Machine-learning estimates, not calculations

{"formula": "film of CuTe (001) on TiO (201̄)", "xc": "estimated r²SCAN+rVV10", "work per unit area to separate the interface into two free surfaces [J/m^2]": 1.79}
{"formula": "Ce (111)/MoO₂ (100) interface", "xc": "estimated r²SCAN+rVV10", "remark": "this method has passed no lab check, and failed one on pairs that react", "reversible work per unit area to separate the interface into two free surfaces [J/m^2]": 2.93}
{"formula": "film of Ir₃Si₄ (100) on Ta₂B (001)", "xc": "estimated r²SCAN+rVV10", "work per unit area to separate the interface into two free surfaces [J/m^2]": 4.33}
{"formula": "film of ZnSiAs₂ (100) on ZnGa₂Se₄ (001)", "xc": "estimated r²SCAN+rVV10", "work per unit area to separate the interface into two free surfaces [J/m^2]": 1.02}
{"formula": "film of RuB₂ (001) on NiSi₂ (110)", "xc": "estimated r²SCAN+rVV10", "work per unit area to separate the interface into two free surfaces [J/m^2]": 3.14}
{"formula": "film of Hf₃AlN (010) on BaSb₂O₆ (112̄0)", "xc": "estimated r²SCAN+rVV10", "remark": "this method failed a lab check: work of separation", "work per unit area to separate the interface into two free surfaces [J/m^2]": 4.21}
{"formula": "film of HoMg (110) on Pb (111)", "xc": "estimated r²SCAN+rVV10", "work per unit area to separate the interface into two free surfaces [J/m^2]": 1.57}
{"formula": "film of Cu₂SnTe₃ (121) on trigonal La₂O₃ (011̄1)", "xc": "estimated r²SCAN+rVV10", "remark": "this method failed a lab check: work of separation", "work per unit area to separate the interface into two free surfaces [J/m^2]": 0.75}
{"formula": "film of PrHg (111) on PbTe (110)", "xc": "estimated r²SCAN+rVV10", "remark": "this method failed a lab check: work of separation", "work per unit area to separate the interface into two free surfaces [J/m^2]": 1.54}
{"formula": "Pnma PrScO3(001) on P-4m2 Ga2AsP(112) [zincblende (110)]", "xc": "estimated r²SCAN+rVV10", "work per unit area to separate the interface into two free surfaces [J/m^2]": 1.38}
{"formula": "film of Pd₂₀Te₇ (011̄2) on BiOBr (001)", "xc": "estimated r²SCAN+rVV10", "remark": "this method failed a lab check: work of separation", "work per unit area to separate the interface into two free surfaces [J/m^2]": 0.44}
{"formula": "film of ScVO₄ (100) on PtS₂ (0001)", "xc": "estimated r²SCAN+rVV10", "work per unit area to separate the interface into two free surfaces [J/m^2]": 0.34}
{"formula": "film of InSb (111)A on SnS (100)", "xc": "estimated r²SCAN+rVV10", "work per unit area to separate the interface into two free surfaces [J/m^2]": 0.43}
{"formula": "film of Cr₂AlC (101̄0) on Nb (110)", "xc": "estimated r²SCAN+rVV10", "work per unit area to separate the interface into two free surfaces [J/m^2]": 3.49}
{"formula": "Zn (0001)/baddeleyite-structured HfO₂ (111) interface", "xc": "estimated r²SCAN+rVV10", "remark": "this method failed a lab check: a work of adhesion's change between two substrates", "reversible work per unit area to separate the interface into two free surfaces [J/m^2]": 0.55}
{"formula": "film of TmIn₃ (110) on ErMg (110)", "xc": "estimated r²SCAN+rVV10", "work per unit area to separate the interface into two free surfaces [J/m^2]": 2.16}
{"formula": "film of NiSi (011) on ZnF₂ (110)", "xc": "estimated r²SCAN+rVV10", "remark": "this method failed a lab check: work of separation", "work per unit area to separate the interface into two free surfaces [J/m^2]": 0.95}
{"formula": "Fm-3m ThN(100) on I4/mcm TiSb2(110)", "xc": "estimated r²SCAN+rVV10", "work per unit area to separate the interface into two free surfaces [J/m^2]": 1.63}
{"formula": "film of YAg (111) on Hf₃Ge₂ (100)", "xc": "estimated r²SCAN+rVV10", "work per unit area to separate the interface into two free surfaces [J/m^2]": 2.65}
{"formula": "film of Ag₃Sn (001) on LaCuO₂ (011̄2)", "xc": "estimated r²SCAN+rVV10", "remark": "this method failed a lab check: work of separation", "work per unit area to separate the interface into two free surfaces [J/m^2]": 0.76}
{"formula": "film of V₃B₂ (100) on Rb₂P₃ (001)", "xc": "estimated r²SCAN+rVV10", "remark": "this method failed a lab check: work of separation", "work per unit area to separate the interface into two free surfaces [J/m^2]": 0.74}
{"formula": "film of NiS (112̄0) on Fe (100)", "xc": "estimated r²SCAN+rVV10", "work per unit area to separate the interface into two free surfaces [J/m^2]": 2.91}
{"formula": "P-3m1 PtSe2(0001) on F-43m ZnSe(110)", "xc": "estimated r²SCAN+rVV10", "remark": "this method failed a lab check: work of separation", "work per unit area to separate the interface into two free surfaces [J/m^2]": 0.27}
{"formula": "film of Al (100) on CaAg (001)", "xc": "estimated r²SCAN+rVV10", "work per unit area to separate the interface into two free surfaces [J/m^2]": 1.84}
{"formula": "film of Si (111) on YF₃ (101)", "xc": "estimated r²SCAN+rVV10", "work per unit area to separate the interface into two free surfaces [J/m^2]": 0.87}
{"formula": "Hf (0001)/YAlO₃ (010) interface", "xc": "estimated r²SCAN+rVV10", "remark": "this method failed a lab check: a work of adhesion's change between two substrates", "reversible work per unit area to separate the interface into two free surfaces [J/m^2]": 3.17}
{"formula": "Fm-3m PtSn2(111) on I4/mcm V5Si3(101)", "xc": "estimated r²SCAN+rVV10", "work per unit area to separate the interface into two free surfaces [J/m^2]": 2.36}
{"formula": "film of MgPd (111) on ZrNi₃ (0001)", "xc": "estimated r²SCAN+rVV10", "work per unit area to separate the interface into two free surfaces [J/m^2]": 3.15}
{"formula": "film of LaGa₂ (101̄2) on Ti₂C (100)", "xc": "estimated r²SCAN+rVV10", "work per unit area to separate the interface into two free surfaces [J/m^2]": 2.45}
{"formula": "film of Bi (011̄2) on MgTiO₃ (011̄2)", "xc": "estimated r²SCAN+rVV10", "remark": "this method failed a lab check: work of separation", "work per unit area to separate the interface into two free surfaces [J/m^2]": 0.42}
{"formula": "film of NbGa₃ (101) on Pd (100)", "xc": "estimated r²SCAN+rVV10", "work per unit area to separate the interface into two free surfaces [J/m^2]": 3.94}
{"formula": "P4/nmm AgLaOS(102) on F-43m GaAs(100)", "xc": "estimated r²SCAN+rVV10", "work per unit area to separate the interface into two free surfaces [J/m^2]": 1.14}